Machine-learning estimates for possibly hypothetical materials (not calculations).

Calculations on Li2BiBS4 [P2/c] with ML-r²SCAN yield a high-frequency dielectric constant ε_∞ of 6.79. Calculations on LiBiS2 [P3m1] with ML-r²SCAN yield a high-frequency dielectric constant ε_∞ of 7.52. Calculations on Gd3Sc13O24 [Cm] with ML-HSE06 yield a high-frequency dielectric constant ε_∞ of 3.91. Calculations on CaZn7O8 [P3m1] with ML-r²SCAN yield a high-frequency dielectric constant ε_∞ of 4.17. Calculations on Lu2SO3 [P2] with ML-r²SCAN yield a high-frequency dielectric constant ε_∞ of 4.79. Calculations on Mg3CdB6S13 [Imm2] with ML-HSE06 yield a high-frequency dielectric constant ε_∞ of 5.11. Calculations on SrBi2Ta2O9 [Cmc21] with ML-HSE06 yield a high-frequency dielectric constant ε_∞ of 4.79. With ML-HSE06, on the structure from r²SCAN+U, we obtain for ZnMnO(PO4) [P-1] a high-frequency dielectric constant ε_∞ of 3.68. Calculations on Li3Zr3CuRhSe8 [P-1] with ML-HSEsol yield a high-frequency dielectric constant ε_∞ of 10.0. With ML-r²SCAN, we obtain for C12H12CuN12 [C2/c] a r2SCAN-calculated ε_inf of 2.97. Calculations on Mg3MoO6 [R3] with ML-HSE06 yield a high-frequency dielectric constant ε_∞ of 4.03. Calculations on ZnCuF4 [Cm] with ML-HSE06 yield a high-frequency dielectric constant ε_∞ of 2.33. Calculations on MgCu2SnGeTe4 [P21] with ML-r²SCAN yield a high-frequency dielectric constant ε_∞ of 16.6. Calculations on LiYNiF6 [Imma] with ML-r²SCAN+U and HSE06 yield a high-frequency dielectric constant ε_∞ of 2.08. With ML-HSE06, we obtain for Mg5Se2O3 [Cmm2] a high-frequency dielectric constant ε_∞ of 3.88. With ML-HSE06, we obtain for Zn3MgFe8O16 [P-4m2] a high-frequency dielectric constant ε_∞ of 4.63.